Estimated by a model fitted to DFT

- Nb(110) [Im-3m]/CuPN2(100) [I-42d] interface: ML-r2SCAN+rVV10 (remark: this method failed a lab check: work of separation) work per unit area to separate the interface into two free surfaces 3.65 J m-2
- Zr3Te(101) [I-4]/MnPt(110) [P4/mmm] interface: ML-r2SCAN+rVV10 work per unit area to separate the interface into two free surfaces 3.16 J m-2
- TaN(10-10) [P-6m2]/CoPt(001) [P4/mmm] interface: ML-r2SCAN+rVV10 work per unit area to separate the interface into two free surfaces 3.52 J m-2
- ZrIr3(100) [Pm-3m]/Pd(111) [Fm-3m] interface: ML-r2SCAN+rVV10 work per unit area to separate the interface into two free surfaces 4.9 J m-2
- P63/mmc Zr(10-10) on I4/mmm TiH2(101): ML-r2SCAN+rVV10 work per unit area to separate the interface into two free surfaces 2.99 J m-2
- Hf3AlN(021) [Cmcm]/Ag(110) [Fm-3m] interface: ML-r2SCAN+rVV10 work per unit area to separate the interface into two free surfaces 2.68 J m-2
- Au(111) [Fm-3m]/AlInP2(100) [P-4m2] [zincblende (110)] interface: ML-r2SCAN+rVV10 (remark: this method failed a lab check: work of separation) work per unit area to separate the interface into two free surfaces 1.44 J m-2
- W(100) [Pm-3n]/V3Sn(100) [Pm-3n] interface: ML-r2SCAN+rVV10 work per unit area to separate the interface into two free surfaces 6.01 J m-2
- ThNi2(0001) [P6/mmm]/W(110) [Im-3m] interface: ML-r2SCAN+rVV10 work per unit area to separate the interface into two free surfaces 4.92 J m-2
- Au(111)/Ti2N(101) interface: ML-r2SCAN+rVV10 (remark: this method has passed no lab check, and failed one on pairs that react) reversible work per unit area to separate the interface into two free surfaces 3.04 J m-2
- MgAg(110) [Pm-3m]/Mo(110) [Im-3m] interface: ML-r2SCAN+rVV10 work per unit area to separate the interface into two free surfaces 2.96 J m-2
- CaAg(111) [Cmcm]/SiTe2(01-11) [P-3m1] interface: ML-r2SCAN+rVV10 work per unit area to separate the interface into two free surfaces 1.48 J m-2
- Pa-3 PdAs2(110) on I-42d AgInSe2(110): ML-r2SCAN+rVV10 (remark: this method failed a lab check: work of separation) work per unit area to separate the interface into two free surfaces 0.98 J m-2
- AlSb(110) [F-43m]/BaAgP(10-10) [P63/mmc] interface: ML-r2SCAN+rVV10 work per unit area to separate the interface into two free surfaces 0.87 J m-2
- WN(0001) [P-6m2]/ZnF2(100) [P42/mnm] interface: ML-r2SCAN+rVV10 (remark: this method failed a lab check: work of separation) work per unit area to separate the interface into two free surfaces 1.79 J m-2
- SrCN2(01-12) [R-3m]/CaNb2O6(100) [Pbcn] interface: ML-r2SCAN+rVV10 work per unit area to separate the interface into two free surfaces 0.92 J m-2
- CrB(010) [Cmcm]/MgCu2(111) [Fd-3m] interface: ML-r2SCAN+rVV10 work per unit area to separate the interface into two free surfaces 3.65 J m-2
- P6/mmm YCu5(11-21) on P63/mmc MoS2(0001): ML-r2SCAN+rVV10 (remark: this method failed a lab check: work of separation) work per unit area to separate the interface into two free surfaces 1.25 J m-2
- TiW(100) [Fd-3m] [bcc (100)]/Ru(10-10) [P63/mmc] interface: ML-r2SCAN+rVV10 work per unit area to separate the interface into two free surfaces 5.34 J m-2
- TaN(11-20) [P-6m2]/TmAu(111) [Pm-3m] interface: ML-r2SCAN+rVV10 work per unit area to separate the interface into two free surfaces 3.21 J m-2
- Fm-3m K2Te(111) on P63mc ZnO(11-20): ML-r2SCAN+rVV10 work per unit area to separate the interface into two free surfaces 0.55 J m-2
- Zr(10-11) [P63/mmc]/Pt3Si(11-1) [C2/m] interface: ML-r2SCAN+rVV10 work per unit area to separate the interface into two free surfaces 4.94 J m-2
- TlBiTe2(0001) [R-3m]/YI3(0001) [R-3] interface: ML-r2SCAN+rVV10 work per unit area to separate the interface into two free surfaces 0.19 J m-2
- Nb(100) [Im-3m]/KLaO2(0001) [R-3m] interface: ML-r2SCAN+rVV10 (remark: this method failed a lab check: work of separation) work per unit area to separate the interface into two free surfaces 0.41 J m-2
- Pnna GeAsSe(001) on I4/mmm Rb2CaH4(001): ML-r2SCAN+rVV10 work per unit area to separate the interface into two free surfaces 0.23 J m-2
- Ca(001)/PdCoO2(01−11) interface: ML-r2SCAN+rVV10 (remark: this method has passed no lab check, and failed one on pairs that react) reversible work per unit area to separate the interface into two free surfaces 3.28 J m-2
- Fm-3m NiSi2(110) on Pnma Ir2Si(100): ML-r2SCAN+rVV10 work per unit area to separate the interface into two free surfaces 3.87 J m-2
- P21/m MoTe2(001) on P4/mmm TiAlN2(110) [rock salt (100)]: ML-r2SCAN+rVV10 work per unit area to separate the interface into two free surfaces 0.82 J m-2
- Hf(10-11) [P63/mmc]/MgPd(110) [Pm-3m] interface: ML-r2SCAN+rVV10 work per unit area to separate the interface into two free surfaces 3.09 J m-2
- CsH(110) [Fm-3m]/Ca2Sn(100) [Pnma] interface: ML-r2SCAN+rVV10 work per unit area to separate the interface into two free surfaces 0.71 J m-2
- Pm-3m RuAl(110) on Fm-3m BaF2(110): ML-r2SCAN+rVV10 (remark: this method failed a lab check: work of separation) work per unit area to separate the interface into two free surfaces 0.67 J m-2
- Pt(100) [Fm-3m]/K2SnCl6(100) [Fm-3m] interface: ML-r2SCAN+rVV10 (remark: this method failed a lab check: work of separation) work per unit area to separate the interface into two free surfaces 0.45 J m-2